According to ML-HSE06 + SOC, Si1−xGex (x = 0.78125)/GaAs, pseudomorphic on AlSb(110) (remark: this method failed a lab check) has an electron barrier from the first layer into the second of 0.03 eV.
At the ML-HSE06 + SOC level, In0.625Ga0.375P/In0.3125Al0.6875P on InAs0.75P0.25(110) (remark: this method failed a lab check) shows an electron barrier from the first layer into the second of 0.36 eV.
At the ML-HSE06 + SOC level, In0.0625Ga0.9375As/In0.125Ga0.875As on In0.125Ga0.875As(001) (remark: this method failed a lab check) shows an electron barrier from the first layer into the second of -0.05 eV.
At the ML-HSE06 + SOC level, AlxGa1−xN (x = 0.5625)/In0.25Al0.375Ga0.375N, pseudomorphic on ZnO(10−10) (remark: this method failed a lab check) shows an electron barrier from the first layer into the second of -0.75 eV.
According to ML-HSE06 + SOC, In0.25Ga0.75As0.4375P0.5625/InxAl1−xAs (x = 0.125), pseudomorphic on In0.125Ga0.875As(001) (remark: this method failed a lab check) has an electron barrier from the first layer into the second of 0.19 eV.
According to ML-HSE06 + SOC, InxAl1−xAs (x = 0.625)/AlxGa1−xSb (x = 0.1875), pseudomorphic on Hg0.6875Cd0.3125Se(001) (remark: this method failed a lab check) has an electron barrier from the first layer into the second of 0.58 eV.
At the ML-HSE06 + SOC level, AlAs0.375Sb0.625/AlAs0.1875Sb0.8125 on InAs(110) (remark: this method failed a lab check) shows an electron barrier from the first layer into the second of 0.08 eV.
According to ML-HSE06 + SOC, ZnS/InxGa1−xP (x = 0.125), pseudomorphic on Ge(001) (remark: this method failed a lab check) has an electron barrier from the first layer into the second of 0.01 eV.